| formula | space group | theory | remark | result |
|---|---|---|---|---|
| amorphous Sn0.5In0.35Ga0.15O1.75 | - | ML-r2SCAN+rVV10 | a learned potential made the glass | formation energy per atom (E_form) -1.80 eV per atom |
| Ba2Y4B12C7 | Pm | ML-r2SCAN+rVV10, quasi-harmonic to first order | - | r²SCAN orientation-averaged coefficient of linear thermal expansion at 300 K 5.9 ppm/°C |